# Values estimated by a neural network for possibly hypothetical materials

Co2Si in contact with Si(001), with interfacial Se
functional: ML-DFT-r2SCAN
specific interface energy γi: 0.7 J/m^2

ScP in contact with ZnS(001)
functional: ML-DFT-r2SCAN
specific interface energy γi: -0.1 J/m^2

PtGe2 in contact with GaSb(110)
functional: ML-DFT-r2SCAN
specific interface energy γi: 0.5 J/m^2

CaAg in contact with CdS(000-1)
functional: ML-DFT-r2SCAN
specific interface energy γi: -2.4 J/m^2

Mn2Ga5 on InAlAs2(110)
functional: ML-DFT-r2SCAN
specific interface energy γi: 1.3 J/m^2

Ti3Pt5 in contact with AlGaN2(0001)
functional: ML-DFT-r2SCAN
specific interface energy γi: 1.5 J/m^2

NbPt2 on InAlAs2(110)
functional: ML-DFT-r2SCAN
specific interface energy γi: 0.8 J/m^2

NbAu2 in contact with 6H-SiC(0001)
functional: ML-DFT-r2SCAN
specific interface energy γi: 1.8 J/m^2

In in contact with InAlAs2(001)
functional: ML-DFT-r2SCAN
specific interface energy γi: 0.3 J/m^2

Hf2Ga on BP(001)
functional: ML-DFT-r2SCAN
specific interface energy γi: 0.8 J/m^2

Zr5Ge3 in contact with AlGaN2(0001)
functional: ML-DFT-r2SCAN
specific interface energy γi: 0.8 J/m^2

Hf2Au in contact with 4H-SiC(000-1)
functional: ML-DFT-r2SCAN
specific interface energy γi: 1.4 J/m^2

V2C on H-terminated diamond(110)
functional: ML-DFT-r2SCAN
specific interface energy γi: 2.3 J/m^2

Pd3Sn in contact with GaP(110)
functional: ML-DFT-r2SCAN
specific interface energy γi: 0.7 J/m^2

YSn3 in contact with 6H-SiC(000-1)
functional: ML-DFT-r2SCAN
specific interface energy γi: 1.3 J/m^2

Nb3In in contact with F-terminated diamond(111)
functional: ML-DFT-r2SCAN
specific interface energy γi: -3.9 J/m^2